Predictions of a model fitted to DFT for possibly hypothetical materials (not calculations):

We ran ML-r2SCAN on the (010) surface plane of Y2Ir2Ag intermetallic (Immm, #71) and found that its work function is 3.73 eV.

When the Zn0.5625Cd0.4375S0.5625Te0.4375/In0.5625Al0.4375P0.625Sb0.375 heterojunction (substrate: GaSb(001)) is calculated with ML-HSE06+SOC (remark: this method failed a lab check), the hole barrier from the first layer into the second is -0.50 eV.

We ran ML-r²SCAN+rVV10 on the (100) surface plane of lithium magnesium germanide Li2MgGe (F-43m, #216) and found that its surface energy is 0.89 J/m².

We ran ML-r²SCAN+rVV10 with HSE06 band edges on Fm-3m Ir(100) on Cmce P(010) (remark: this method failed a lab check) and found that its electron barrier is 0.23 eV.